- F-43m GaP(100) on P2/c Lu2WO6(001): ML-r2SCAN+rVV10 with HSE06 band edges valence band lineup (GaP measured from Lu<sub>2</sub>WO<sub>6</sub>) 3.46 eV
- BaNi<sub>7</sub>P<sub>2</sub>Sb<sub>2</sub> (P3, #143), neutral missing Sb atom (v<sub>Sb</sub>), Sb-rich growth conditions: ML-r2SCAN energy of formation 1.90 eV
- CaMn2As2 (I4/mmm), temperature: 300: ML-r2SCAN+rVV10 directionally averaged lattice thermal conductivity κ<sub>l</sub> at room temperature for a monoisotopic composition (Peierls–Boltzmann equation, r2SCAN) 3.06 W/m-K
- Mg4ZrNi18Au (C2221): ML-r2SCAN ΔH<sub>f</sub> -0.13 eV atom⁻¹